Estimates, from a fitted model

For each compound: ML-estimated energy gap [electron volts]; ML-estimated average atomic volume [Å^3]; ML-estimated formation enthalpy [eV atom⁻¹]; ML-estimated bulk modulus K [GPa]
SrP4Ru2O14: 1.78 12.14 -2.3 66
Be2CdSeS6: 2.55 19.42 -0.63 46.9
Ba4Sn3Au3S9F11: 2.38 20.9 -2.0 35.7
Sr4.8Ca0.2B4TeO14: 4.15 12.51 -2.9 84
CdGeAs1.98P0.02: 0.60 24.8 -0.12 69
Pb0.82Ba0.18Se: 0.65 29.8 -0.80 47.7
LaK0.92Na0.08O2: 5.25 18.43 -2.9 68
Ag2CdGeS5Sr: 2.14 22.5 -0.8 49.8